Surrogate-model predictions

I4/mmm KAgO(110) on P2/c GdTaO4(010) was studied in ML-predicted r2SCAN+rVV10, where its work per unit area to separate the interface into two free surfaces equals 0.5 J/m^2.
Within ML-predicted r2SCAN+rVV10, a ZnSe(110) (F4̄3m)/Rb₂PbCl₆(110) (Fm3̄m) stack is found to have a work per unit area to separate the interface into two free surfaces of 0.2 J/m^2.
an YB₂(112̄0) (P6/mmm)/NbSb₂(001) (C2/m) stack was studied in ML-predicted r2SCAN+rVV10, where its work per unit area to separate the interface into two free surfaces equals 2.8 J/m^2.
Pm-3m YZn(100) on Fm-3m MgS(100) was studied in ML-predicted r2SCAN+rVV10 (remark: this method failed a lab check: work of separation), where its work per unit area to separate the interface into two free surfaces equals 1.5 J/m^2.